Properties predicted by machine learning for known or invented materials (not calculations):

Compound; Method; ρ_mass [g cm⁻³]
amorphous Al61Si29Y10 oxide; an ML model of a learned potential; 2.95
amorphous As22Te5Se73; an ML model of a learned potential; 4.29
amorphous tantalum magnesium silicon oxide (Ta0.61Mg0.24Si0.15O2.065); an ML model of a learned potential; 5.76
amorphous Al40Si36Sc15La9 oxynitride with 6% N; an ML model of a learned potential; 3.21
amorphous As93Sc7 oxide; an ML model of a learned potential; 3.52
amorphous S50Sb5Se45; an ML model of a learned potential; 3.22
a-(Si0.61Ti0.39)O2; an ML model of a learned potential; 2.71
a-Si21.7La12.2Sr2.3Y1.9O52.7N9.3; an ML model of a learned potential; 4.20